Q: What does ML-r2SCAN+rVV10 give for a (11$\bar{2}$0) slab of ordered Ga$_{0.5}$Al$_{0.5}$Cl$_3$ in P$\bar{3}$1m, no. 162?
A: The surface energy per unit area is 0.16 J/m².

Q: What does ML-r2SCAN+rVV10 give for a ruthenium monosilicide (100) [P2$_1$3]/rhenium(0001) [P6$_3$/mmc] junction (remark: this method failed a lab check)?
A: The work of interfacial separation is 4.63 J/m².

Q: What does ML-r2SCAN with HSE06 band edges give for AlGaN$_2$(000$\bar{1}$) with a TaCr$_2$ overlayer (remark: this method failed a lab check)?
A: The electron injection barrier is 1.55 eV.

Q: What does ML-r2SCAN+rVV10 give for a Nb$_5$Se$_4$(110) [I4/m]/cadmium telluride (100) [F$\bar{4}$3m] junction, lattice match 2 (remark: this method failed a lab check)?
A: The work of interfacial separation is 0.59 J/m².

Task: estimate the ML-r2SCAN meta-GGA result for a (120) slab of Bi$_6$Y$_{17}$SbO$_{36}$ in P1, no. 1.
Answer: surface energy per unit area 0.91 J/m²

Task: estimate the ML-DD-RSH-CAM with spin-orbit coupling result for AgCd2GaO4 in I4.
Answer: estimated bandgap 1.68 eV

Q: What does ML-r2SCAN meta-GGA give for a (10$\bar{1}$0) slab of In$_2$V$_4$CN in P$\bar{3}$m1, no. 164?
A: The work function φ is 4.06 eV.

Task: estimate the ML-r2SCAN+rVV10 result for amorphous Zr–In–Te (33 at.% Zr, 17 at.% In and 50 at.% Te) (remark: a learned potential made the glass).
Answer: mass density ρ$_m$ 6.04 g/cm3